Rough figures, taken from calculations and perturbed at random.

Entry for Al0.25Ga0.75N on GaN(0001) with Cl incorporated interstitially at the interface (2.85×10¹⁴ cm⁻²) (remark: a nearly equal site gives another shift): approximate DFT-HSE06 segregation energy (from the interior of GaN) = about -0.12 eV.
The predicted binding energy (positive if they attract) (Mg_B(0) + S_N(+1) → Mg_B–S_N(+1)) for Mg at the B position next to S at the N position in cubic boron nitride, using approximate DFT-r2SCAN, is -0.32 eV.
Within approximate DFT-r2SCAN, the segregation energy (from the interior of Ge) for N in place of Ge or Si at the interface of Ge on Si0.25Ge0.75(001) (0.79×10¹⁴ per cm²) (remark: another sort of site lies lower; the alloy is an ordered stand-in) comes to -0.2 eV.
The approximate HSE06+SOC value of the hole barrier from the first layer into the second for In0.9375Al0.0625As0.875P0.125/InAs1−xPx (x = 0.25), pseudomorphic on InAs0.75P0.25(001) is about 0.07 eV.
With the approximate r2SCAN (Ansatz, on a learned potential's structure, mesh ang: 32) functional, the segregation energy per defect for the iridium Σ5(310) boundary with an interstitial sulfur impurity at site #1 works out to about -1.7 eV.
Applied to Al at the Zr position next to Hf at the Zr position in monoclinic zirconium dioxide (P21/c), approximate DFT-r2SCAN gives the lowest energy found relative to the nearest pair (charge -1, 4.56 Å apart) as 0.04 eV.
The top of the highest hop in which the guest moves that approximate DFT-r2SCAN assigns to V_Ge-mediated Ta_Ge diffusion in germania (P42/mnm, rutile, -3 charge state) is about 3.47 eV.
Q: What is the approximate r2SCAN (VASP, relaxed, k points: 4) shift of the electron barrier for a substitutional arsenic impurity at the a-Ti0.62(Si,Ge)0.38-on-Si0.5Ge0.5 contact (sample 1, atomic plane 4, Si site 2, first shell of 2 Ge and 2 Si)? A: about -0.50 eV.
